Estimates for ideal, clean interfaces

crystal; method; work of separation [J m-2]
TiSi(110) (Pnma)/Ir3Ge7(110) (Im-3m) junction; ML-r²SCAN+rVV10; 2.6